Estimated by a model fitted to DFT

Within surrogate HSE06, the 1NN complex of Fe occupying one Al site with Ta substituting for Al in α-Al2O3 (remark: shallow levels aren't counted) is found to have a position of the -1/-2 level above the VBM of 7.28 eV.
The Mn_Hf-Sn_Hf pair in monoclinic HfO2 was studied in estimated HSE06, where its binding energy of the complex formed via Mn_Hf(-2) + Sn_Hf(-2) → Mn_Hf–Sn_Hf(-4) equals -0.62 eV.
Within surrogate HSE06, the Be_Zn substitutional defect immediately neighbouring Hf substituting for Ga in InGaZnO4 (P2/m) (an ordered alloy) is found to have an energy released by the reaction Be_Zn(+1) + Hf_Ga(+1) → Be_Zn–Hf_Ga(+2) of -0.13 eV.
Within estimated HSE06, substitutional O on the C site directly beside interstitial Li in 4H-SiC (P63mc) is found to have a binding energy of the pair in charge state -1 of 1.39 eV.
A nearest-neighbor pair of a potassium atom at an interstitial site and an aluminum atom occupying a silicon site in beta-Si3N4 was studied in ML-HSE06 (remark: shallow levels aren't counted), where its location of ε(0/-2) above the valence band edge equals 5.34 eV.
A nearest-neighbor pair of tungsten on the molybdenum site and substitutional titanium on the molybdenum sublattice in 2H-MoS2 was studied in ML-estimated HSE06, where its binding energy with the Fermi level at the conduction band's bottom equals -0.15 eV.
Within ML-predicted HSE06, a S atom occupying an O site beside C replacing an O atom in cubic In2O3 (remark: shallow levels aren't counted) is found to have a transition level above valence band (+8/+6) of 0.38 eV.
Substitutional Hf on the Zr sublattice beside substitutional Ba on the Zr sublattice in monoclinic ZrO2 was studied in ML-HSE06, where its binding energy of the pair in charge state -2 equals 0.03 eV.
Within ML-HSE06, the Co_i-Mn_i pair in wurtzite GaN (remark: shallow levels aren't counted) is found to have a transition level above valence band (+4/+3) of 0.8 eV.
Within estimated HSE06, Cr atom at an interstitial site in charge state 0 in C (diamond-cubic) is found to have a migration barrier of 2.3 eV.
A nearest-neighbor pair of hafnium substituting for indium and a fluorine atom occupying a phosphorus site in ZB InP was studied in ML-HSE06, where its pair binding energy at total charge +1 equals 0.51 eV.
A Sc_Be substitution next to interstitial Na in wurtzite BeO (P63mc) was studied in ML-predicted HSE06, where its charge-conserving binding energy for Sc_Be(-1) + Na_i(-1) → Sc_Be–Na_i(-2) equals 1.47 eV.
Mg on Si's site next to Se on O's site in α-quartz SiO2 was studied in ML-estimated HSE06 (remark: shallow levels aren't counted), where its ε(-1/-2) − E_V equals 4.74 eV.
Within surrogate HSE06, aluminum at a tungsten site paired with titanium replacing a tungsten atom in bulk 2H-WSe2 (remark: shallow levels aren't counted) is found to have a -2/-3 level relative to the VBM of 0.91 eV.
Within ML-predicted HSE06, a single O atom replacing As immediately neighbouring a vacant As site in zinc-blende AlAs (F-43m) is found to have a binding energy (positive if they attract) (O_As(+1) + v_As(-1) → O_As–v_As(0)) of 1.22 eV.
Zn substituting for Si paired with a N atom at an interstitial site in c-Si was studied in ML-predicted HSE06, where its binding energy (positive if they attract) (Zn_Si(-1) + N_i(0) → Zn_Si–N_i(-1)) equals 1.57 eV.